Properties predicted by machine learning for possibly hypothetical materials (not calculations):

With ML-r²SCAN, we obtain for Ba<sub>6</sub>Ca<sub>7</sub>Ga<sub>6</sub> [I4/mmm, tetragonal] a plasma frequency of 1.7 eV.
With ML-r²SCAN, we obtain for the (11-20) surface of Nb<sub>4</sub>InC<sub>2</sub>P [P-6m2, hexagonal] a work function of 3.6 eV.